SrTi2O5 in Cmcm, Sr and Ti on each other's sites, charge: 0; ML-r²SCAN+U; formation energy of a close antisite pair 3.2 eV
La3SeS3 in I4_132, single S ↔ Se site swap, charge: 0; ML-DFT (r2SCAN); formation energy of a close antisite pair -0.1 eV
TiPdSi in P-62m, single Pd ↔ Ti site swap, charge: 0; ML-DFT (r2SCAN); formation energy of a close antisite pair 1.6 eV
Sn3SiO8 in Immm, Si and Sn on each other's sites, charge: 0; ML-DFT (r2SCAN); formation energy of a close antisite pair 0.4 eV
CaNiAl4 in Pmma, single Al ↔ Ca site swap, charge: 0; ML-DFT (r2SCAN); formation energy of a close antisite pair 2.3 eV
Ta4CoSi in P4/mcc, single Co ↔ Si site swap, charge: 0; ML-DFT (r2SCAN); formation energy of a close antisite pair 0.2 eV
Ba2AmTiO6 in P4/mmm, single Am ↔ Ti site swap, charge: 0; ML-DFT (r2SCAN); formation energy of a close antisite pair 1.2 eV
CrZrCl6 in I4/mmm, Cr and Zr on each other's sites, charge: 0; ML-r²SCAN+U; formation energy of a close antisite pair 1.6 eV
CsHgInSe3 in C2/c, single Hg ↔ Cs site swap, charge: 0; ML-DFT (r2SCAN); formation energy of a close antisite pair 1.9 eV
Sn3Bi in Pm-3n, Sn and Bi on each other's sites, charge: 0; ML-DFT (r2SCAN); formation energy of a close antisite pair 0.1 eV
Ti2GeSi3 in C222_1, single Ge ↔ Si site swap, charge: 0; ML-DFT (r2SCAN); formation energy of a close antisite pair 0.0 eV
Ca3Mg2Au3Tl in P-6m2, single Mg ↔ Tl site swap, charge: 0; ML-DFT (r2SCAN); formation energy of a close antisite pair 0.3 eV
Co3AuSi8 in Pm-3m, single Co ↔ Au site swap, charge: 0; ML-DFT (r2SCAN); formation energy of a close antisite pair 0.3 eV
scheelite TmVO4, single Tm ↔ V site swap, charge: 0; ML-DFT (r2SCAN); formation energy of a close antisite pair 4.8 eV
Al7BiN8 in Pbam, single Al ↔ Bi site swap, charge: 0; ML-DFT (r2SCAN); formation energy of a close antisite pair 2.1 eV
MnAlGe in P4/nmm, single Al ↔ Ge site swap, charge: 0; ML-DFT (r2SCAN); formation energy of a close antisite pair 0.6 eV
Sr3Zr2Sc3Ni4 in P2, single Zr ↔ Ni site swap, charge: 0; ML-DFT (r2SCAN); formation energy of a close antisite pair 1.8 eV
Cu2Au in Cmcm, Au and Cu on each other's sites, charge: 0; ML-DFT (r2SCAN); formation energy of a close antisite pair 0.2 eV
Y4GeAs3 in Pm-3m, Y and Ge on each other's sites, charge: 0; ML-DFT (r2SCAN); formation energy of a close antisite pair 4.1 eV
Sc2Ni2SnTe in I-42d, single Sc ↔ Sn site swap, charge: 0; ML-r²SCAN+rVV10; formation energy of a close antisite pair 3.5 eV
Ta3Ni20B6 in Fm-3m, single Ni ↔ Ta site swap, charge: 0; ML-DFT (r2SCAN); formation energy of a close antisite pair 1.4 eV
Ru2GaB2 in I4/mmm, single Ru ↔ Ga site swap, charge: 0; ML-DFT (r2SCAN); formation energy of a close antisite pair 3.1 eV
In7IrVO8 in F-43m, single O ↔ V site swap, charge: 0; ML-DFT (r2SCAN); formation energy of a close antisite pair 7.8 eV
AgZn2Ga in Imm2, single Ga ↔ Ag site swap, charge: 0; ML-DFT (r2SCAN); formation energy of a close antisite pair 0.0 eV